Approximate values from a learned model for real and hypothetical materials (not first-principles results).

[ML-r²SCAN] tetragonal LaPd2GaAs [P4/nmm]: elastic constant C13 = 101 GPa
[ML-r²SCAN+rVV10 shifted to the HSE06 gap] Fr5K5Os5I18Cl12 [P312]: direct absorption coefficient at 589 nm = 2.1 per μm
[ML-r²SCAN+rVV10] monoclinic Cs15In2GaTe6S3 [P2_1]: hole effective mass along c = 7.6 m_e
[ML-r²SCAN+rVV10] orthorhombic AgBiFeGeSe4 [Pmmm]: tensile modulus = 58 GPa
[ML-r²SCAN+rVV10] orthorhombic Ba4Rh [Cmmm]: total DOS at the Fermi energy calculated with SOC = 0.75 per eV per atom
[ML-r²SCAN] Au7SnBi2 [P-4m2]: reflectivity at 550 nm = 65.9 %
[ML-r²SCAN+rVV10] Ni5SbTe2 [I4/mmm]: largest principal plasma frequency = 4.51 eV
[ML-r²SCAN] Ho2NiSi6 [R3m]: mean sound speed = 3.85 km/s
[ML-r²SCAN] tetragonal In4Pt5Zn [P4/mmm]: ΔEf with SOC = -0.48 eV per atom
[ML-r²SCAN] rhombohedral ZrTa(PO4)3 [R3c], at 300 K: median mean free path of heat-carrying phonons = 2.06 nm
[ML-r²SCAN+U] tetragonal TmZnO4 [I4_122]: phonon free energy Fph(1000 K) = -244 meV per atom
[ML-r²SCAN] orthorhombic HfMg2Ga4Co12 [P222_1]: bulk modulus = 151 GPa